formula	symmetry	method	predicted electronic band gap [eV]
Ba₃SrMg₂S₆	Cmc2₁	ML-HSE06 hybrid DFT	3.23
MgSnSe3	P21/m	ML-HSE06 hybrid DFT	0.97
C₃H₉Br₃GaOP	Cc	ML-HSE06 hybrid DFT	5.64
Mg₃OSe	Cmcm	ML-HSE06 hybrid DFT	0.00
Na₁₁InP₂O₁₂	P-3	ML-HSE06 hybrid DFT	4.11
C₅H₂AgN₅	P-1	ML-HSE06 hybrid DFT	3.64
Zn₅Si₅Ag₁₀Te₃Se₁₅O₂	Cm	ML-evGW0	1.74
ScTi₃Se₈	R-3m	ML-HSE06 hybrid DFT	0.00
Sr₆ReO₆	P-1	ML-HSE06 hybrid DFT	0.84
KLiLaBr5	C2/c	ML-HSE06 hybrid DFT	5.38
MnNi₃Pd₂	Cmmm	ML-HSE06 hybrid DFT	0.00
C₃H₁₀Cd₂N₂Se₂	Cmc2₁	ML-HSE06 hybrid DFT	3.32
SrAlSnN₃	Pmc2₁	ML-HSE06 hybrid DFT	2.56
KAl₂O₂N	P6₃/mmc	ML-HSE06 hybrid DFT	4.73
Ti4GeW3Se12S4	Cm	ML-DD-RSH-CAM with spin-orbit coupling	0.68
Y₆MnGe₂S₁₄	P3	ML-HSE06+D3	2.69
Tl3In3Bi2Pb3Cl24	P312	ML-HSE06 hybrid DFT	3.87
Ca₂OSe	Pmmn	ML-HSE06 hybrid DFT	3.44
Hf₂Sc₁₈Bi₃Sb₁₅	P2₁2₁2₁	ML-HSE06 hybrid DFT	0.00
CsBO₂	Pnma	ML-HSE06 hybrid DFT	5.76
Cs6AgF12	R-3	ML-HSE06 hybrid DFT	1.68
BaCuO2Br	Cmcm	ML-DD-RSH-CAM with spin-orbit coupling	4.21
Ge₁₅H₁₃ClN₂	P-1	ML-HSE06 hybrid DFT	1.85
TlNbO(P₂O₇)	P2₁/c	ML-HSE06 hybrid DFT	4.31